orthorhombic Ni₆Ga₆Al₆Sm₄Ca (1 1 1) in No. 25 by ML-r2SCAN -> surface energy 1.45 J m-2
orthorhombic Os₂CaB₂ in No. 70 by ML-r2SCAN -> unscreened plasma frequency 2.36 eV
Mg₈₀Zn₂₀ glass by ML-r2SCAN with HSE06's shift (remark: a learned potential made the glass; this method failed a lab check) -> estimated Tauc gap 2.09 eV
Nb₂AlC contact to CdSe (0001) by ML-r2SCAN -> interface energy per unit area -0.23 J m-2